The room-temperature ML-estimated atomic volume in H3AuC3O2Cl2 is 14.79 Å³.